Machine-learning estimates, not calculations

P63/mmc GaSe(0001) on Cmc21 Ag2GeS3(010)
functional: estimated r2SCAN+rVV10
ideal work of separation: 0.3 J/m^2

tetragonal AlInP₂ (001) [zincblende (100)] grown on tetragonal HfO₂ (001)
functional: estimated r2SCAN+rVV10
ideal work of separation: 0.5 J/m^2

bcc Mo (111) grown on monoclinic Gd₃BiO₃ (201̄)
functional: estimated r2SCAN+rVV10
remark: this method failed a lab check: work of separation
ideal work of separation: 2.9 J/m^2

cubic Sc₃InN (100) grown on cubic ZrN (100)
functional: estimated r2SCAN+rVV10
ideal work of separation: 3.9 J/m^2

cubic LaTe (100) grown on cubic LaCd (111)
functional: estimated r2SCAN+rVV10
ideal work of separation: 1.2 J/m^2

P63/mmc V2AlC(0001) on F-43m GaP(111)B
functional: estimated r2SCAN+rVV10
remark: this method failed a lab check: work of separation
ideal work of separation: 3.8 J/m^2

Pm-3m TiRe(100) on P63/mmc Mg(10-11)
functional: estimated r2SCAN+rVV10
ideal work of separation: 3.5 J/m^2

orthorhombic Pd₃S (110) grown on tetragonal CoSn₂ (100)
functional: estimated r2SCAN+rVV10
ideal work of separation: 2.7 J/m^2

Pm-3m Cu3Au(100) on Im-3m Ta(100)
functional: estimated r2SCAN+rVV10
ideal work of separation: 3.9 J/m^2

hexagonal PtSb (101̄0) grown on hexagonal V₂AlC (0001)
functional: estimated r2SCAN+rVV10
ideal work of separation: 3.2 J/m^2

bcc Ta (111) grown on tetragonal CoSn₂ (101)
functional: estimated r2SCAN+rVV10
ideal work of separation: 3.3 J/m^2

orthorhombic CaH₂ (001) grown on trigonal CaZn₂P₂ (0001)
functional: estimated r2SCAN+rVV10
ideal work of separation: 1 J/m^2